Machine-learning estimates, not calculations

Formula & Functional & Remark & Work of interfacial separation [J m-2] \\
\hline
Pm$\bar{3}$m TmAu(110)/R$\bar{3}$c TeO$_3$(01$\bar{1}$2) stack & ML-predicted r²SCAN+rVV10 & this method failed a lab check: work of separation & 4.91 \\
P42/mnm Bi2MgO6(100) on P-421m BaS3(001) & ML-predicted r²SCAN+rVV10 & - & 1.6 \\
Cmcm NiB(010)/P2$_1$3 RuSi(100) stack & ML-predicted r²SCAN+rVV10 & this method failed a lab check: work of separation & 3.23 \\
Fd$\bar{3}$m NdMg$_2$(100)/F$\bar{4}$3m InP(100) stack & ML-predicted r²SCAN+rVV10 & this method failed a lab check: work of separation & 2.84 \\